# A fitted model's guesses for known or invented materials

Compound, Functional, Interface energy [J m⁻²]
CdZnTe₂(110) contacted by Pt₃Sn, ML-DFT (r2SCAN), 0.67
ScPt3 on Si(001), ML-DFT (r2SCAN), -0.16
AlN(101̄0) contacted by NbPt₂, ML-DFT (r2SCAN), 2.43
c-BN(110) contacted by Nb₃Os, ML-DFT (r2SCAN), 3.65
AlGaAs₂(001) contacted by Ag₃Sn, ML-DFT (r2SCAN), 0.72
H-terminated diamond(111) contacted by Yb, ML-DFT (r2SCAN), -0.12
SiGe(100) contacted by ScB₂, ML-DFT (r2SCAN), 1.34
BAs(001) contacted by PdZn, ML-DFT (r2SCAN), 0.97
Nb3Pt on diamond(110), ML-DFT (r2SCAN), 3.59
β-Ga₂O₃(100) contacted by GdSi₂, ML-DFT (r2SCAN), -2.85
In₂AsP(110) contacted by Pd₂Ge, ML-DFT (r2SCAN), 0.68
Y2In on Ge(110), ML-DFT (r2SCAN), -1.39
diamond(111) contacted by ZrRh₃, ML-DFT (r2SCAN), 3.31
Si(100) contacted by Ti₃Sb, ML-DFT (r2SCAN), 0.22
4H-SiC(0001) contacted by Re, ML-DFT (r2SCAN), 1.90
SiGe(100) contacted by ZrB₁₂, ML-DFT (r2SCAN), 1.44